Predictions of a model fitted to DFT for possibly hypothetical materials.

According to ML-DFT-r2SCAN, the (11-1) surface of Rb2ZnPtO4 (P2/c) has a surface energy of 0.6 J/m2.